Machine-learning estimates, not calculations

monoclinic ZrO2, Ti interstitial [+1] by estimated r2SCAN → hopping barrier for long-range diffusion 2.71 eV